Estimates from a network trained on simulations for materials that may not exist (not simulated directly):

crystal & space group & system & method & remark & result \\
\hline
ZrMo6O20 & P-1 & - & ML-r²SCAN & - & static dielectric constant 30 \\
Ca$_{2}$CoF$_{7}$ (calcium cobalt fluoride) & Pnma & - & ML-HSE & - & predicted band gap 4.3 eV \\
SrMgSi & Pnma & (101) surface, from the bulk band edges & ML-r²SCAN & - & ionization energy 2.5 eV \\
In$_{0.5}$Ga$_{0.5}$P/Al$_{0.6875}$Ga$_{0.3125}$As$_{0.6875}$P$_{0.3125}$ heterostructure, (001) orientation, at the in-plane lattice constant of GaAs & - & - & ML-HSE06 with spin–orbit coupling & this method failed a lab check & electron barrier from the first layer into the second 0.0 eV \\